Rough figures, taken from calculations and perturbed at random

[approximate HSE06] monoclinic hafnia, vacancy–Li defect pair (V_Hf–Li_i) (remark: the atom fills the vacancy; v_Hf(-4) may not be converged): binding energy for (V_Hf–Li_i)^-3 formed from V_Hf^-4 + Li_i^+1 (positive = bound) = 4.33 eV